However they are worded, all statements below give machine-learned estimates of the named method's results, not calculations or measurements. Some random noise has been added.

Density functional theory with surrogate r²SCAN puts the segregation energy (energy change on moving the dopant from inside the semiconductor to its most stable interface site) for Si substituting for Ge sitting between the Zr2Si film and the Ge(100) surface (remark: an idealized interface) at -0.4 eV.
With surrogate HSE06, the pair binding energy for neutral pair from neutral constituents (> 0 is attractive) for the La_Ca–Ge_Ca complex in CaF2 (Fm-3m) is 1.1 eV.
The predicted best-site segregation energy (interface minus semiconductor interior) for P on the Si sublattice where ScGa3 (relaxed from COD 1523115) meets Si(110) (remark: an idealized interface), using surrogate r²SCAN, is -0.81 eV.
Surrogate HSE06 predicts the stepwise interstitial binding energy for the Fe_i defect added to the As2V complex in diamond cubic Si (Fd-3m) (remark: all defects neutral) to be 3.6 eV.
For reference, the surrogate r²SCAN+rVV10 work of separation after relaxation for CuZn(110)/MgO(110) with an amount of Cl equivalent to 0.17 ML between film and substrate (remark: this method failed a lab check: a work of adhesion's change between two substrates) is 1.3 J/m².
Modelling a nearest-neighbor Pd_Si–Ba_Si pair in 3C-SiC with surrogate HSE06, one finds that the E_bind for neutral defects (> 0 is attractive) is about 0.7 eV.
We report the surrogate HSE06 Eb (neutral defects, > 0 is attractive) for Zn on Ge's site next to interstitial Al in diamond-cubic Ge (Fd-3m) as about 2.0 eV.
Evaluating the film-substrate work of separation (including relaxation, with the impurity remaining on the surface where it is more stable) for an overlayer of Mo(110) on LiF(001) with Cl at 7.9 atoms per nm² at the buried interface (remark: not checked against measurements) with surrogate r²SCAN gives 0.1 J/m².
When Fe on Zn's site next to interstitial Li in wurtzite ZnO (P63mc) is treated with surrogate HSE06, the binding energy for neutral defects (> 0 is attractive) is 1.05 eV.
Modelling a complex of an added F atom on top of the layer and N substituting for S at nearest-neighbour separation in ML WS2 with surrogate HSE06, one finds that the neutral-pair binding energy is about 1.8 eV.
Estimated E$_{bind}$ for neutral pair from neutral constituents (positive means attraction) for the $\mathrm{As_{N}}$-$\mathrm{Nb_{i}}$ complex in c-boron nitride (surrogate HSE06): 0.75 eV.
The surrogate HSE06 result for the binding energy (positive if they attract) (between neutral defects) of N on Ge's site next to interstitial Li in diamond-cubic Ge (Fd-3m) is about 0.9 eV.
At the surrogate r²SCAN level, the relaxed separation work for an overlayer of Ru(0001) on PdCoO2(01-12) with 7.3 atoms/nm² of Cr at the buried interface (remark: not checked against measurements) is 2.96 J/m².
Estimated binding energy of the complex for neutral defects (energy released on pairing) for a vacancy of N next to Zn on B's site in BN (F-43m) (surrogate HSE06): 5.8 eV.
What does surrogate r²SCAN give for the segregation energy of substitutional Te on the Si site at the plane of contact between Ir2Si (Co2Si type) and Si(110) (remark: an idealized interface)? -2.5 eV.
The surrogate r²SCAN value of the segregation energy (minimum dopant energy over interface sites minus its energy within the semiconductor) for substitutional Se at the junction of TiAl2 (relaxed from COD 1528043) and Ge(100) (remark: an idealized interface) is -2.3 eV.
